A machine-learned model estimated all of the following values to approximate the stated functional; they are not calculations or measurements. Some random noise has been added.

Checked the ML-estimated r²SCAN+rVV10 relaxed adhesion energy (work per area to split the interface, minimized over which surface keeps the impurity) for an interface holding 8.8e14 N atoms per square centimetre between TiN(001) and C-terminated W<sub>2</sub>C(110) (ζ-Fe2N type) (remark: this method has passed no lab check, and failed one on pairs that react) and got 1.9 J/m^2.
With the ML-estimated DFT (r2SCAN) functional, the relaxed film-substrate work of separation for a layer of AgMg(110) on a substrate of IrO<sub>2</sub>(100) (rutile type) with 1.00 ML of B sandwiched between them (remark: not checked against measurements) works out to about 2.4 J/m^2.
Applied to the Au(001)-on-ZrSiO<sub>4</sub>(101) (zircon type) interface carrying F at 0.82 monolayer coverage (remark: not checked against measurements), ML-estimated DFT (r2SCAN) gives the relaxed film-substrate work of separation as 1.30 J/m^2.
Applied to the interface between Au(111) and Nb<sub>2</sub>O<sub>5</sub>(111) (B-type pentoxide type) containing 0.86 ML of Zr (remark: this method failed a lab check: a work of adhesion's change between two substrates), ML-estimated r²SCAN+rVV10 gives the film-substrate work of separation (including relaxation, with the impurity remaining on the surface where it is more stable) as 3.3 J/m^2.
System: TiN(110) (rock salt type) covered first with H impurities at 1.3e15 cm⁻² and then with Ir(111) (remark: not checked against measurements); functional: ML-estimated DFT (r2SCAN); relaxed film-substrate work of separation: about 1.6 J/m^2.
Result for a layer of Cr(110) on a substrate of NaTaO<sub>3</sub>(001) (orthorhombic perovskite type) with Cl at a coverage of 1/4 ML sandwiched between them (remark: this method failed a lab check: a work of adhesion's change between two substrates), ML-estimated r²SCAN+rVV10 level, relaxed separation work: 0.6 J/m^2.
Note that the ML-estimated DFT (r2SCAN) work of separation after relaxation for the CuPd(110)/WO<sub>3</sub>(010) (monoclinic tungsten trioxide type) junction incorporating an amount of Al equivalent to 0.78 ML (remark: not checked against measurements) is about 1.69 J/m^2.
The ML-estimated DFT (r2SCAN) prediction for the work of separation after relaxation of the Ag(111)/Ru-terminated RuSi(111) (caesium chloride type) boundary decorated with C at a dose of 1.4e15 cm^-2 (remark: not checked against measurements) is 1.1 J/m^2.
Modelling HfO<sub>2</sub>(101) (tetragonal zirconia structure) coated with Mo(110), with Al at an areal density of 5.9 nm^-2 at the boundary (remark: not checked against measurements) with ML-estimated DFT (r2SCAN), one finds that the relaxed work of separation is 0.97 J/m^2.
The ML-estimated DFT (r2SCAN) relaxed film-substrate work of separation for the W(110)/N-terminated TaN(10-12) (tungsten carbide structure) interface with 0.83 ML of Zr (remark: not checked against measurements) is 3.93 J/m^2.
Applied to the Re(0001)/SnO<sub>2</sub>(101) (rutile type) interface with 1.0e15 N atoms per square centimetre (remark: not checked against measurements), ML-estimated DFT (r2SCAN) gives the work of separation (relaxed, with the impurity staying on whichever surface gives the lower energy) as about 0.61 J/m^2.
In ML-estimated r²SCAN+rVV10, the work of separation associated with Pt(111)/B-terminated TiB<sub>2</sub>(0001) (aluminium diboride type) with Zr impurities at 9.0e14 cm⁻² between film and substrate (remark: this method has passed no lab check, and failed one on pairs that react) is 5.3 J/m^2.
Modelling NiAl(110) on TaN(11-20) (ε-TaN structure) with 0.39 ML of O between them (remark: this method has passed no lab check, and failed one on pairs that react) with ML-estimated r²SCAN+rVV10, one finds that the relaxed interfacial work of separation is 1.3 J/m^2.
The work of separation (relaxed, with the impurity staying on whichever surface gives the lower energy) that ML-estimated r²SCAN+rVV10 assigns to a film of Cu(001) on WC-terminated W<sub>2</sub>C(110) (ζ-Fe2N type) with a sheet density of 2.5e14 S atoms per cm² at the interface (remark: this method has passed no lab check, and failed one on pairs that react) is 2.8 J/m^2.
[ML-estimated DFT (r2SCAN)] The work of separation (relaxed separated slabs minus the joined interface, per unit area, with the impurity on its preferred side) for the Na(110)/LaAlO<sub>3</sub>(11-20) (rhombohedral perovskite type) junction incorporating 11.1 atoms/nm² of Cl (remark: not checked against measurements) is 0.6 J/m^2.
The short answer is that the ML-estimated r²SCAN+rVV10 relaxed film-substrate work of separation for Rh(001) in contact with PdCoO<sub>2</sub>(01-12) (delafossite type) across an interface containing S impurities at 1.2e15 cm⁻² (remark: this method has passed no lab check, and failed one on pairs that react) is 0.8 J/m^2.
We report the ML-estimated DFT (r2SCAN) relaxed film-substrate work of separation for NiAl(110) on TiO2-terminated SrTiO<sub>3</sub>(001) (cubic perovskite type) with N at 7.7 atoms per nm² trapped beneath the film (remark: not checked against measurements) as 1.4 J/m^2.
Density functional theory with ML-estimated DFT (r2SCAN) puts the separation energy per unit area (after relaxation, impurity kept on the side that minimizes the energy) for the W(110)/Si-terminated CoSi(111) (FeSi type) boundary decorated with C at a dose of 4.0e14 cm^-2 (remark: not checked against measurements) at 3.66 J/m^2.
